{"formula": "Cu₃Au(111)/WB(112) (α-MoB structure)", "xc": "ML-r²SCAN+rVV10", "remark": "this method failed a lab check", "interfacial work of separation [J m-2]": 3.17}
{"formula": "Ir(001)/LiYF₄(101) (scheelite structure)", "xc": "ML-r²SCAN+rVV10", "remark": "this method failed a lab check", "interfacial work of separation [J m-2]": 0.56}
{"formula": "Os(0001)/YAlO₃(010) (orthorhombic perovskite structure)", "xc": "ML-r²SCAN+rVV10", "remark": "this method failed a lab check", "interfacial work of separation [J m-2]": 2.11}
{"formula": "Sb(0001)/Ni₂Si(210) (Co2Si structure)", "xc": "ML-r²SCAN+rVV10", "remark": "this method failed a lab check", "interfacial work of separation [J m-2]": 1.30}
{"formula": "Y(0001)/Y₂O₃(110) (bixbyite structure)", "xc": "ML-r²SCAN+rVV10", "remark": "this method failed a lab check", "interfacial work of separation [J m-2]": 1.62}
{"formula": "Fe(110)/Mg-terminated MgB₂(0001) (aluminium diboride structure)", "xc": "ML-r²SCAN+rVV10", "remark": "this method failed a lab check", "interfacial work of separation [J m-2]": 3.18}
{"formula": "In(101)/NaTaO₃(001) (orthorhombic perovskite structure)", "xc": "ML-r²SCAN+rVV10", "remark": "this method failed a lab check", "interfacial work of separation [J m-2]": 0.51}
{"formula": "RuAl(110)/ThO₂(110) (fluorite structure)", "xc": "ML-r²SCAN+rVV10", "remark": "this method failed a lab check", "interfacial work of separation [J m-2]": 1.25}
{"formula": "Ni(111)/Li₃PO₄(010) (lithiophosphate structure)", "xc": "ML-r²SCAN+rVV10", "remark": "this method failed a lab check", "interfacial work of separation [J m-2]": 0.72}
{"formula": "Pt₃Sn(111)/SrF₂(111) (fluorite structure)", "xc": "ML-r²SCAN+rVV10", "remark": "this method failed a lab check", "interfacial work of separation [J m-2]": 0.49}
{"formula": "Tl(0001) on Ti2N(111) (anti-rutile structure)", "xc": "ML-r²SCAN+rVV10", "remark": "this method failed a lab check", "interfacial work of separation [J m-2]": 1.42}
{"formula": "Os(0001)/B-terminated HfB₂(0001) (aluminium diboride structure)", "xc": "ML-r²SCAN+rVV10", "remark": "this method failed a lab check", "interfacial work of separation [J m-2]": 5.27}
{"formula": "Nb(110)/VC(110) (rock salt structure)", "xc": "ML-r²SCAN+rVV10", "remark": "this method failed a lab check", "interfacial work of separation [J m-2]": 5.51}
{"formula": "Ca(111)/Ti-terminated TiB₂(0001) (aluminium diboride structure)", "xc": "ML-r²SCAN+rVV10", "remark": "this method failed a lab check", "interfacial work of separation [J m-2]": 2.22}
{"formula": "Cu(001)/KTaO₃(110) (cubic perovskite structure)", "xc": "ML-r²SCAN+rVV10", "remark": "this method failed a lab check", "interfacial work of separation [J m-2]": 0.92}
{"formula": "In(101)/Al₂O₃(0001) (corundum structure)", "xc": "ML-r²SCAN+rVV10", "remark": "this method failed a lab check", "interfacial work of separation [J m-2]": 0.74}